1. amorphous Si0.68B0.22Te0.1O0.064N1.217: ML-r²SCAN+rVV10 (remark: a learned potential made the glass) energy of formation from the elements -1.02 eV/atom
2. amorphous Zr65Hf22C13: ML-DFT-r2SCAN (remark: a learned potential made the glass) energy of formation from the elements -0.08 eV/atom
3. amorphous Si0.61B0.19Al0.15Zr0.05O1.286N0.363: ML-r²SCAN+rVV10 (remark: a learned potential made the glass) energy of formation from the elements -2.48 eV/atom
4. amorphous Si77Al23 oxynitride with 65% N: ML-r²SCAN+rVV10 (remark: a learned potential made the glass) energy of formation from the elements -1.72 eV/atom
5. amorphous Ge27Te38Se35: ML-r²SCAN+rVV10 (remark: a learned potential made the glass) energy of formation from the elements -0.06 eV/atom
6. amorphous Co70Si5B25: ML-DFT-r2SCAN (remark: a learned potential made the glass) energy of formation from the elements -0.03 eV/atom
7. amorphous La53Ta47 oxide: ML-r²SCAN+rVV10 (remark: a learned potential made the glass) energy of formation from the elements -3.48 eV/atom
8. amorphous Ge4Te49Se47: ML-r²SCAN+rVV10 (remark: a learned potential made the glass) energy of formation from the elements 0.08 eV/atom
9. amorphous (Al2O3)0.26(SiO2)0.373(TeO2)0.293(Ga2O3)0.073: ML-r²SCAN+rVV10 (remark: a learned potential made the glass) energy of formation from the elements -2.51 eV/atom
10. amorphous Ge19As21Se43S17: ML-r²SCAN+rVV10 (remark: a learned potential made the glass) energy of formation from the elements -0.14 eV/atom
11. amorphous Se73W17Al10 oxide: ML-r²SCAN+rVV10 (remark: a learned potential made the glass) energy of formation from the elements -1.51 eV/atom
12. amorphous (Ta2O5)0.342(SiO2)0.658: ML-r²SCAN+rVV10 (remark: a learned potential made the glass) energy of formation from the elements -2.99 eV/atom
13. amorphous Ta81Ag19: ML-r²SCAN+rVV10 (remark: a learned potential made the glass) energy of formation from the elements 0.29 eV/atom
14. amorphous Al0.73Zn0.27O1.097N0.179: ML-r²SCAN+rVV10 (remark: a learned potential made the glass) energy of formation from the elements -2.57 eV/atom
15. amorphous Ge25As14Te61: ML-r²SCAN+rVV10 (remark: a learned potential made the glass) energy of formation from the elements 0.08 eV/atom
16. amorphous Si0.59Y0.41O0.718N0.718: ML-r²SCAN+rVV10 (remark: a learned potential made the glass) energy of formation from the elements -2.37 eV/atom
17. amorphous Sn29Se21Pb27S23: ML-r²SCAN+rVV10 (remark: a learned potential made the glass) energy of formation from the elements -0.34 eV/atom
18. amorphous Ir28As22Te50: ML-r²SCAN+rVV10 (remark: a learned potential made the glass) energy of formation from the elements -0.25 eV/atom
19. amorphous In21Ge10As24Te45: ML-r²SCAN+rVV10 (remark: a learned potential made the glass) energy of formation from the elements -0.10 eV/atom
20. amorphous (Ta2O5)0.515(SiO2)0.379(BaO)0.106: ML-r²SCAN+rVV10 (remark: a learned potential made the glass) energy of formation from the elements -3.05 eV/atom
21. amorphous Hf72Si20Al8 oxide: ML-r²SCAN+rVV10 (remark: a learned potential made the glass) energy of formation from the elements -3.52 eV/atom
22. amorphous B oxynitride with 40% N: ML-r²SCAN+rVV10 (remark: a learned potential made the glass) energy of formation from the elements -1.81 eV/atom
23. amorphous Fe53P26Ni21: ML-DFT-r2SCAN (remark: a learned potential made the glass) energy of formation from the elements -0.19 eV/atom
24. amorphous Te54Pb34Hf8Si4 oxide: ML-r²SCAN+rVV10 (remark: a learned potential made the glass) energy of formation from the elements -1.49 eV/atom